Machine-learning estimates, not calculations

Crystal  Theory  Remark  Work of separation W$_{sep}$ [J/m2]
CoGa$_3$(100) on top of Co$_2$FeAl(100)  estimated r2SCAN+rVV10  -  3.95
Ag(110) on top of Sc$_4$C$_3$(110)  estimated r2SCAN+rVV10  this method failed a lab check: work of separation  1.79
Cmcm ScGe2(001) on Pmc21 AlGaN2(010) [wurtzite (10-10)]  estimated r2SCAN+rVV10  this method failed a lab check: work of separation  1.76
ScGe(001) on top of tetragonal YSi$_2$(101)  estimated r2SCAN+rVV10  -  1.67
PrHg(111) on top of SrF$_2$(111)  estimated r2SCAN+rVV10  this method failed a lab check: work of separation  0.58
NiSi(011) on top of Al(100)  estimated r2SCAN+rVV10  -  2.31
Sr$_2$Nb$_2$O$_7$(010) on top of LiBr(100)  estimated r2SCAN+rVV10  -  0.55
TiAl$_3$(112) on top of K$_2$S$_3$(010)  estimated r2SCAN+rVV10  this method failed a lab check: work of separation  2.19
FePt(100) on top of CaAl$_4$O$_7$(100)  estimated r2SCAN+rVV10  this method failed a lab check: work of separation  1.16
P63/mmc MnAs(10-10) on Cmcm TaB(111)  estimated r2SCAN+rVV10  -  2.54
Hf$_3$Al$_3$C$_5$(0001) on top of Fe$_2$B(101)  estimated r2SCAN+rVV10  -  2.99
V$_2$O$_5$(001) on top of Cs$_2$ZrCl$_6$(111)  estimated r2SCAN+rVV10  -  0.2
Cr(100) on top of ZrRu(111)  estimated r2SCAN+rVV10  -  3.73
Pm-3m FeNi3(100) on P-3m1 PdTe2(0001)  estimated r2SCAN+rVV10  -  2.34
Nb$_3$Se$_4$(10-10) on top of Mo$_5$Si$_3$(101)  estimated r2SCAN+rVV10  -  2.37
SrNbO$_3$(010) on top of SrHg(100)  estimated r2SCAN+rVV10  -  2.04